Within ML-r2SCAN+rVV10, CsBiS₂ (space group R3̄m) is found to have a mean κ_lat at 300 K with no phonon–isotope scattering (r2SCAN phonon BTE) of 1.38 W m⁻¹ K⁻¹.

NpFe₂B₆ (space group Immm) was studied in ML-r2SCAN meta-GGA, where its E_form equals -0.41 eV atom⁻¹.